Approximate values from a learned model for known or invented materials (not simulated directly)

Ba2GaF4Sc3 in P-4m2; ML-r²SCAN; longitudinal sound speed: 4.65 km/s
Pd$_3$MgCa$_2$Sb$_4$ in #115; ML-r²SCAN; longitudinal sound speed: 3.91 km/s
Zr$_3$ThCe$_3$La$_9$As$_{16}$ in #164; ML-r2SCAN+rVV10; longitudinal sound speed: 4.68 km/s
PdSc$_3$Au$_4$La$_2$ in #115; ML-r²SCAN; longitudinal sound speed: 3.46 km/s
Zr6In3SeS4 in C2/m; ML-r²SCAN; longitudinal sound speed: 4.96 km/s
V$_3$Eu$_4$Ba$_8$PSe$_{24}$ in #1; ML-r²SCAN; longitudinal sound speed: 3.15 km/s
Ru2PdPt9 in P4/mmm; ML-r²SCAN; longitudinal sound speed: 4.48 km/s
RhRu$_2$Ni$_2$Ga$_2$Zn in #107; ML-r²SCAN; longitudinal sound speed: 5.71 km/s
TiSr$_2$OF$_6$ in #120; ML-r²SCAN; longitudinal sound speed: 5.09 km/s
AgZr$_2$Mn in #123; ML-r²SCAN; longitudinal sound speed: 4.51 km/s
Sn$_6$Co$_4$In$_5$Sb$_4$ in #127; ML-r²SCAN; longitudinal sound speed: 3.95 km/s
NbRbOF$_4$ in #5; ML-r2SCAN+rVV10; longitudinal sound speed: 3.47 km/s
Fe$_3$CsSi$_{27}$Sb$_3$As in #194; ML-r²SCAN; longitudinal sound speed: 6.24 km/s
TiAgMn2 in Fm-3m; ML-r²SCAN; longitudinal sound speed: 4.69 km/s
Zr2V3Ge4 in P21/c; ML-r²SCAN; longitudinal sound speed: 6.28 km/s
SnRu$_2$Mg$_4$Si in #187; ML-r²SCAN; longitudinal sound speed: 5.43 km/s
Be2Si2As3P in C2; ML-r²SCAN; longitudinal sound speed: 6.93 km/s
BiRhAs in #31; ML-r²SCAN; longitudinal sound speed: 4.35 km/s
Ba7Cu10 in P3; ML-r²SCAN; longitudinal sound speed: 2.75 km/s
NiCrTa$_7$Mg$_8$B$_7$ in #87; ML-r²SCAN; longitudinal sound speed: 5.43 km/s
Si2Hg4AsP7Pb2 in P1; ML-r²SCAN; longitudinal sound speed: 3.48 km/s
CoAgSc$_2$ in #63; ML-r²SCAN; longitudinal sound speed: 4.86 km/s
Ti$_7$Sb$_4$ in #12; ML-r²SCAN; longitudinal sound speed: 5.22 km/s
IrSrCaS$_4$ in #74; ML-r²SCAN; longitudinal sound speed: 4.37 km/s